Predictions of a model fitted to DFT for known or invented materials (not calculations)

Task: estimate the ML-DFT-r2SCAN result for a film of Ti3Pt on amorphous SiO2 (remark: a learned potential made the glass; this method failed a lab check).
Answer: effective workfunction Φ_eff 3.82 eV

Task: estimate the ML-r2SCAN+rVV10 result for the (10-14) facet of Hg16Te3 (mercury telluride) in R-3m.
Answer: specific surface energy 0.40 J/m²